crystal; space group; case; method; remark; result
Y3Co4Si4 (103); Immm, #71; -; ML-r2SCAN; -; surface formation energy 1.6 J m-2
a-SiO2–Y2O3–MgO–Al2O3 (53.8 mol% SiO2, 23.7 mol% Y2O3, 17.9 mol% MgO, 4.5 mol% Al2O3); -; -; an ML model of a learned potential; -; mass per unit volume 3.6 g/cm³
LaYMgO4; P21/m, #11; -; ML-r2SCAN; -; r2SCAN high-frequency relative permittivity 3.8
Tm2GeTe4; Fd-3m, #227; -; ML-r2SCAN+rVV10; without LO-TO splitting; top zone-centre optical mode 167 cm-1
SnO2 (110)/Sc2Si2O7 (010) interface; -; -; ML-r2SCAN+rVV10 with HSE06 band edges; -; valence-band offset (film minus the substrate) -0.8 eV
RaBi2O4; C2/c, #15; N_O; ML-r2SCAN with HSE06 band edges; further charges may be stable; (0/-1) charge transition level above the VBM 1.7 eV
ScPaN2; P4/mmm, #123; -; ML-r2SCAN+rVV10; -; shear modulus 135 GPa
CsAlO2 (01-12); R-3m, #166; -; ML-r2SCAN; -; VBM depth below vacuum 3.0 eV
RbNa3Zn8In4Se16; Cm; Zn vacancy; ML-r2SCAN+rVV10 with HSE06 band edges; further charges may be stable; (0/-1) charge transition level above the VBM 0.7 eV
ZrIr2 contact to InGaP2 (001); -; -; ML-r2SCAN; -; interface energy 0.4 J m-2
ZrMo2; P6/mmm, #191; -; ML-r2SCAN; -; estimated band gap 0.0 eV
Be4Si4O11; P1, #1; V_O⁰, oxygen-rich environment; ML-r2SCAN+U; -; energy of formation 6.1 eV